Estimated by a model fitted to DFT

When FeB(001) [Pnma] on top of Cu3Sn(021) [Pmmn] is calculated with ML-estimated r²SCAN+rVV10, the work of separation is 2.45 J/m². We ran ML-estimated r²SCAN+rVV10 on Fm-3m Rb2S(110) on I41/a CaMoO4(001) and found that its work of separation is 0.48 J/m². When Ir4Si5(100) [P2_1/m] on top of Pd2Si(10-10) [P-62m] is calculated with ML-estimated r²SCAN+rVV10, the work of separation is 3.46 J/m². When Im-3m Ra(110) on P4/nmm LaCuOSe(102) is calculated with ML-estimated r²SCAN+rVV10 (remark: this method failed a lab check: work of separation), the work of separation is 0.84 J/m². When YSi2(10-11) [P6/mmm] on top of Tm(10-11) [P6_3/mmc] is calculated with ML-estimated r²SCAN+rVV10, the work of separation is 2.49 J/m². When Pm-3m ZrIr3(100) on F-43m CdSe(100) is calculated with ML-estimated r²SCAN+rVV10 (remark: this method failed a lab check: work of separation), the work of separation is 2.6 J/m². When CdS(110) [F-43m] on top of Lu2Ti2O7(110) [Fd-3m] is calculated with ML-estimated r²SCAN+rVV10, the work of separation is 0.5 J/m². When AgAlTe2(110) [I-42d] on top of TiO2(100) [P4_2/mnm] is calculated with ML-estimated r²SCAN+rVV10, the work of separation is 0.71 J/m². We ran ML-estimated r²SCAN+rVV10 on Ni3S2(10-11) [R32] on top of Nb2Se9(001) [P-1] (remark: this method failed a lab check: work of separation) and found that its work of separation is 0.79 J/m². When KNdTe2(10-11) [R-3m] on top of Ag2ZnSiO4(010) [Pc] is calculated with ML-estimated r²SCAN+rVV10, the work of separation is 0.85 J/m². We ran ML-estimated r²SCAN+rVV10 on KNbO3(010) [Amm2] on top of AlInAs2(100) [P-4m2] [zincblende (110)] and found that its work of separation is 1.39 J/m². When Ga2O3(01-12) [R-3c] on top of YAlO3(100) [Pnma] is calculated with ML-estimated r²SCAN+rVV10, the work of separation is 1.49 J/m². When Hf3AlN(001) [Cmcm] on top of LaPd3(110) [Pm-3m] is calculated with ML-estimated r²SCAN+rVV10, the work of separation is 3.8 J/m². When Ni3C(01-12) [R-3c] on top of CaMg2N2(10-11) [P-3m1] is calculated with ML-estimated r²SCAN+rVV10 (remark: this method failed a lab check: work of separation), the work of separation is 2.48 J/m². We ran ML-estimated r²SCAN+rVV10 on W(110) on Ta2O5(111) (B-type pentoxide structure) (remark: this method failed a lab check: a work of adhesion's change between two substrates) and found that its work of separation is 1.9 J/m². When Zr(10-11) [P6_3/mmc] on top of TaN(100) [Fm-3m] is calculated with ML-estimated r²SCAN+rVV10, the work of separation is 3.77 J/m². When Mo3Si(100) [Pm-3n] on top of Ir(100) [Fm-3m] is calculated with ML-estimated r²SCAN+rVV10, the work of separation is 5.41 J/m². When P6422 TaSi2(0001) on Fddd RuAl2(001) is calculated with ML-estimated r²SCAN+rVV10 (remark: this method failed a lab check: work of separation), the work of separation is 4.43 J/m². We ran ML-estimated r²SCAN+rVV10 on Li(111) [Im-3m] on top of SnWO4(010) [Pnna] (remark: this method failed a lab check: work of separation) and found that its work of separation is 2.16 J/m². We ran ML-estimated r²SCAN+rVV10 on MoGe2(101) [Pnma] on top of TiAl3(101) [I4/mmm] and found that its work of separation is 3.02 J/m². We ran ML-estimated r²SCAN+rVV10 on Li2ZrF6(10-10) [P-31m] on top of AlGaN2(010) [Pmc2_1] [wurtzite (10-10)] and found that its work of separation is 1 J/m². We ran ML-estimated r²SCAN+rVV10 on YB6(110) [Pm-3m] on top of LaCu2(10-11) [P6/mmm] and found that its work of separation is 3.14 J/m². We ran ML-estimated r²SCAN+rVV10 on Fm-3m Co2MnSi(111) on Cmmm Nb5B6(010) and found that its work of separation is 5.15 J/m². When NaYS2(0001) [R-3m] on top of BaCu4S3(010) [Cmcm] is calculated with ML-estimated r²SCAN+rVV10, the work of separation is 1.08 J/m².